Surrogate-model predictions

Q: What does surrogate HSE06 give for a vacancy left by a missing O atom immediately neighbouring the Cu_i defect in alpha-Al2O3 (R-3c)?
A: The binding energy for v_O(-2) + Cu_i(-1) → v_O–Cu_i(-3) is 2.46 eV.

Q: What does surrogate HSE06 give for the nearest-neighbour configuration of Si at a site normally held by C and Te occupying one C site in 4H-SiC?
A: The binding energy (positive if they attract) (between neutral defects) is 0.03 eV.

Q: What does ML-HSE06 give for Ca on Hf's site next to Zn on Zr's site in HfZrO4 (Pc) (an ordered alloy)?
A: The binding energy (positive if they attract) (Fermi level at mid-gap) is -0.43 eV.

Q: What does ML-HSE06 give for one Fe atom in place of a host Ti atom and the Fe_Sr substitutional defect on neighbouring sites in antiferrodistortive SrTiO3?
A: The defect-pair binding energy for Fe_Sr(+1) + Fe_Ti(+1) + h⁺ → Fe_Sr–Fe_Ti(+3) is 0.15 eV.

Q: What does estimated HSE06 give for the nearest-neighbour configuration of the H interstitial and one C atom in place of a host Ga atom in In0.5Ga0.5As, with In and Ga in alternate (001) planes (the real alloy is mostly random)?
A: The pair binding energy for a Fermi level at the conduction band's bottom is 1.11 eV.

Task: estimate the ML-HSE06 result for Hf occupying one Ga site in the first coordination shell of substitutional In on the Ga site in wurtzite GaN (P63mc).
Answer: binding energy (positive if they attract) (between neutral defects) 0.02 eV

Q: What does surrogate HSE06 give for one Ti atom in place of a host Mo atom and an extra Co atom between lattice sites on neighbouring sites in bulk 2H-MoS2?
A: The association energy for Ti_Mo(-1) + Co_i(+1) → Ti_Mo–Co_i(0) is 0.7 eV.

Q: What does ML-predicted HSE06 give for an interstitial Li atom next to Mn occupying one Si site in silicon?
A: The neutral binding energy is 0.92 eV.

Task: estimate the estimated HSE06 result for Na on the Ga sublattice in the first coordination shell of Ti occupying one Ga site in β-Ga2O3.
Answer: binding energy with the Fermi level at the host's own trapped hole's level 0.09 eV

Task: estimate the ML-estimated HSE06 result for Li substituting for Al with As occupying one Al site as its nearest neighbour in wurtzite AlN.
Answer: association energy for As_Al(+2) + Li_Al(-2) → As_Al–Li_Al(0) 2.36 eV

Task: estimate the estimated HSE06 result for a complex of a La_Zr substitution and the Zr vacancy in baddeleyite (ZrO2).
Answer: binding energy (positive if they attract) (Fermi level at the conduction band's bottom) -0.16 eV

Task: estimate the ML-estimated HSE06 result for a complex of Ta at a Ge site and a H atom at an interstitial site in rutile GeO2 (P42/mnm).
Answer: binding energy for Ta_Ge(+1) + H_i(+1) → Ta_Ge–H_i(+2) -0.3 eV